A fitted model's guesses:

With ML-r2SCAN with HSE06's shift, we obtain for non-crystalline Nb–Ge–Te (25 at.% Nb, 14 at.% Ge and 61 at.% Te) (remark: a learned potential made the glass; this method failed a lab check) a predicted optical band gap (Tauc) of 1.09 eV.
With an ML model of a learned potential, we obtain for non-crystalline As–Te–Se (35 at.% As, 60 at.% Te and 5 at.% Se) a ρ of 5.41 g/cm3.
With ML-r²SCAN, we obtain for non-crystalline As–Te–Se (22 at.% As, 13 at.% Te and 65 at.% Se) (remark: a learned potential made the glass) a static dielectric constant of 13.2.
Calculations on C3H10Mn2N2Te2 (space group Cmc2_1, No. 36) with ML-r2SCAN+rVV10 yield a bulk modulus B of 15.6 GPa.
Calculations on In_Cd in CdAl2O4 (cadmium aluminum oxide) (space group C2/m, No. 12) with ML-HSE (remark: further charges may be stable) yield an acceptor ionization energy (0/1-) of 4.26 eV.
With ML-r²SCAN, we obtain for the (10-10) surface of Ti2PS2 (space group R-3m, No. 166) a work function Φ of 5.25 eV.
With an ML model of a learned potential, we obtain for amorphous As68Al32 oxynitride with 12% N a ρ of 3.59 g/cm3.
With an ML model of the study of adsorption in HSE06+D4 (starting from r2SCAN's structures), we obtain for the (101) surface of La3SbO7 (space group Cmcm, No. 63) a ΔE_ads(OH) at the HSE06-D4 level of 0.45 eV.
With ML-r2SCAN+rVV10, we obtain for Na2Y2Cd3 (space group R-3m) a bulk modulus B of 27.4 GPa.
Calculations on Fm-3m Cs2TeCl6(111) covered by Fm-3m Cs2SnCl6(110) with ML-r2SCAN+rVV10 with HSE06 band edges yield a valence band lineup (Cs2SnCl6 measured from Cs2TeCl6) of -1.60 eV.
With ML-r2SCAN+rVV10, we obtain for RbKAgBi intermetallic (space group Amm2, No. 38) a directionally averaged lattice thermal conductivity κl at 300 K for a monoisotopic composition (Peierls–Boltzmann equation, r2SCAN) of 0.70 W m-1 K-1.
With ML-HSE, we obtain for the (010) surface of Li2LuF5 (lithium lutetium fluoride) (space group Cmm2, No. 35) (from the bulk band edges) an ionization potential (IP) of 9.92 eV.
Calculations on crystalline Ta3Zr on amorphous ZrO2 with 7 O/nm² between them with ML-r²SCAN (remark: a learned potential made the glass; this method failed a lab check) yield an effective work function of 3.70 eV.
With ML-r²SCAN, we obtain for YB3O6 (space group Pca2_1, No. 29) an electronic part of the relative permittivity (εel) of 3.31.
With ML-r2SCAN+rVV10, we obtain for non-crystalline Sn–Ge–Te–Se (31 at.% Sn, 19 at.% Ge, 18 at.% Te and 32 at.% Se) (remark: a learned potential made the glass) an E-modulus of 26.5 GPa.
With ML-r²SCAN, we obtain for the (0001) surface of BaSc2Pd9 (space group R-3m) a work function Φ of 2.60 eV.